Surrogate-model predictions for possibly hypothetical materials (not simulated directly).

ML-DFT (r2SCAN) gives Sc7TiAs8Ru8 in #149 a shear modulus G of 84 GPa.